Estimated by a model fitted to DFT

Calculations on the PdGa (111) [P2$_{1}$3]/TiB$_{2}$ (0001) [P6/mmm] interface with surrogate r2SCAN+rVV10 yield a work of separation of 4.26 J m⁻².
With surrogate r2SCAN+rVV10, we obtain for Fe (110)/Al-terminated V$_{2}$AlC (0001) (remark: this method has passed no lab check, and failed one on pairs that react) a work of separation of 4.09 J m⁻².
Calculations on the Sr$_{2}$NI (0001) [R$\bar{3}$m]/HfO$_{2}$ (111) [Fm$\bar{3}$m] interface with surrogate r2SCAN+rVV10 yield a work of separation of 0.19 J m⁻².
With surrogate r2SCAN+rVV10, we obtain for the TiSi (110) [Pnma]/Na$_{2}$HgO$_{2}$ (001) [I4/mmm] interface (remark: this method failed a lab check: work of separation) a work of separation of 0.98 J m⁻².
Calculations on Fd-3m LaMg2(110) on P21/m TiS3(001) with surrogate r2SCAN+rVV10 (remark: this method failed a lab check: work of separation) yield a work of separation of 2.17 J m⁻².
Calculations on the YB$_{4}$ (001) [P4/mbm]/Sr$_{3}$SiO (010) [Pnma] interface with surrogate r2SCAN+rVV10 (remark: this method failed a lab check: work of separation) yield a work of separation of 2.84 J m⁻².
Calculations on Pb (001)/NaF (001) with surrogate r2SCAN+rVV10 (remark: this method failed a lab check: a work of adhesion's change between two substrates) yield a work of separation of 0.23 J m⁻².
With surrogate r2SCAN+rVV10, we obtain for Fm-3m PbTe(100) on I41/a CaMoO4(001) a work of separation of 0.33 J m⁻².
Calculations on the NiB (010) [Cmcm]/BaSe (100) [Fm$\bar{3}$m] interface with surrogate r2SCAN+rVV10 (remark: this method failed a lab check: work of separation) yield a work of separation of 0.81 J m⁻².
With surrogate r2SCAN+rVV10, we obtain for the VH$_{2}$ (111) [Fm$\bar{3}$m]/Ti$_{2}$O$_{3}$ (0001) [R$\bar{3}$c] interface a work of separation of 1.8 J m⁻².
With surrogate r2SCAN+rVV10, we obtain for the Se (10$\bar{1}$0) [P3$_{1}$21]/MgGeO$_{3}$ (110) [C2/c] interface a work of separation of 0.34 J m⁻².
Calculations on Nb (110)/La-terminated La$_{2}$SiO$_{5}$ (010) with surrogate r2SCAN+rVV10 (remark: this method failed a lab check: a work of adhesion's change between two substrates) yield a work of separation of 1.5 J m⁻².
With surrogate r2SCAN+rVV10, we obtain for Fd-3m PrPt2(110) on P4mm PbTiO3(100) (remark: this method failed a lab check: work of separation) a work of separation of 2.01 J m⁻².
Calculations on the TiB$_{2}$ (0001) [P6/mmm]/TlBiTe$_{2}$ (0001) [R$\bar{3}$m] interface with surrogate r2SCAN+rVV10 (remark: this method failed a lab check: work of separation) yield a work of separation of 2.32 J m⁻².
Calculations on the Cu$_{3}$TaTe$_{4}$ (110) [P$\bar{4}$3m]/Zn$_{2}$V$_{2}$O$_{7}$ (110) [C2/m] interface with surrogate r2SCAN+rVV10 yield a work of separation of 0.5 J m⁻².
Calculations on the In$_{2}$Se$_{3}$ (10$\bar{1}$0) [P6$_{1}$]/K$_{2}$S$_{3}$ (100) [Cmc2$_{1}$] interface with surrogate r2SCAN+rVV10 yield a work of separation of 0.46 J m⁻².